# A fitted model's guesses for materials that may not exist

Task: estimate the ML-r²SCAN+rVV10 result for CrH16C8O2I2 (P-1, No. 2).
Answer: highest phonon frequency 3206 cm-1